TiHfZrYOx glass (Ti:Hf:Zr:Y = 41:26:21:12) by ML-r2SCAN with HSE06's shift (remark: a learned potential made the glass; this method failed a lab check) → predicted E_Tauc 4.3 eV
amorphous Sn38Mg25In19Al18 oxide by ML-r2SCAN with HSE06's shift (remark: a learned potential made the glass; this method failed a lab check) → predicted E_Tauc 2.9 eV
HfTiZrYOx glass (Hf:Ti:Zr:Y = 32:31:31:6) by ML-r2SCAN with HSE06's shift (remark: a learned potential made the glass; this method failed a lab check) → predicted E_Tauc 4.4 eV
amorphous Ge73W16Ti6Hf5 oxide by ML-r2SCAN with HSE06's shift (remark: a learned potential made the glass; this method failed a lab check) → predicted E_Tauc 4.6 eV
amorphous Si81P11B8 oxide by ML-r2SCAN with HSE06's shift (remark: a learned potential made the glass; this method failed a lab check) → predicted E_Tauc 8.0 eV
InSnAlZrOx glass (In:Sn:Al:Zr = 37:30:21:12) by ML-r2SCAN with HSE06's shift (remark: a learned potential made the glass; this method failed a lab check) → predicted E_Tauc 3.0 eV
As–Te–S glass (56 at.% As, 31 at.% Te and 13 at.% S) by ML-r2SCAN with HSE06's shift (remark: a learned potential made the glass; this method failed a lab check) → predicted E_Tauc 0.8 eV
NaAlSiNbOx glass (Na:Al:Si:Nb = 31:28:22:19) by ML-r2SCAN with HSE06's shift (remark: a learned potential made the glass; this method failed a lab check) → predicted E_Tauc 4.9 eV
non-crystalline Al–Zr–Sn–Sb (59 at.% Al, 27 at.% Zr, 2 at.% Sn and 12 at.% Sb) by ML-r2SCAN with HSE06's shift (remark: a learned potential made the glass; this method failed a lab check) → predicted E_Tauc 2.3 eV
Sn–Ge–Te glass (15 at.% Sn, 15 at.% Ge and 70 at.% Te) by ML-r2SCAN with HSE06's shift (remark: a learned potential made the glass; this method failed a lab check) → predicted E_Tauc 0.3 eV
amorphous Bi76Co14Ti10 oxide by ML-r2SCAN with HSE06's shift (remark: a learned potential made the glass; this method failed a lab check) → predicted E_Tauc 3.2 eV
germanium silicon oxide glass (Ge0.79Si0.21O2) by ML-r2SCAN with HSE06's shift (remark: a learned potential made the glass; this method failed a lab check) → predicted E_Tauc 5.2 eV
amorphous Zr40Se36Te24 by ML-r2SCAN with HSE06's shift (remark: a learned potential made the glass; this method failed a lab check) → predicted E_Tauc 1.8 eV
Te-Ti-Al-O-N glass (cation ratio Te:Ti:Al = 44:30:26, N/(N+O) = 0.28) by ML-r2SCAN with HSE06's shift (remark: a learned potential made the glass; this method failed a lab check) → predicted E_Tauc 3.0 eV
La–P–Te glass (51 at.% La, 28 at.% P and 21 at.% Te) by ML-r2SCAN with HSE06's shift (remark: a learned potential made the glass; this method failed a lab check) → predicted E_Tauc 2.2 eV
amorphous Ga59Sr30Fe11 oxynitride with 23% N by ML-r2SCAN with HSE06's shift (remark: a learned potential made the glass; this method failed a lab check) → predicted E_Tauc 3.3 eV
Si-B-Y-O-N glass (cation ratio Si:B:Y = 60:32:8, N/(N+O) = 0.5) by ML-r2SCAN with HSE06's shift (remark: a learned potential made the glass; this method failed a lab check) → predicted E_Tauc 4.8 eV
GeSiTaTiOx glass (Ge:Si:Ta:Ti = 39:28:17:16) by ML-r2SCAN with HSE06's shift (remark: a learned potential made the glass; this method failed a lab check) → predicted E_Tauc 4.9 eV
SnSiZnOx glass (Sn:Si:Zn = 61:24:15) by ML-r2SCAN with HSE06's shift (remark: a learned potential made the glass; this method failed a lab check) → predicted E_Tauc 2.8 eV
Y-Si-Al-O-N glass (cation ratio Y:Si:Al = 40:39:21, N/(N+O) = 0.2) by ML-r2SCAN with HSE06's shift (remark: a learned potential made the glass; this method failed a lab check) → predicted E_Tauc 4.9 eV
Ge–Te–S glass (49 at.% Ge, 35 at.% Te and 16 at.% S) by ML-r2SCAN with HSE06's shift (remark: a learned potential made the glass; this method failed a lab check) → predicted E_Tauc 0.4 eV
amorphous Sb61P19B12Y8 oxide by ML-r2SCAN with HSE06's shift (remark: a learned potential made the glass; this method failed a lab check) → predicted E_Tauc 3.7 eV
amorphous Ge17Te25S58 by ML-r2SCAN with HSE06's shift (remark: a learned potential made the glass; this method failed a lab check) → predicted E_Tauc 1.3 eV
amorphous Sr86Al14 oxide by ML-r2SCAN with HSE06's shift (remark: a learned potential made the glass; this method failed a lab check) → predicted E_Tauc 3.9 eV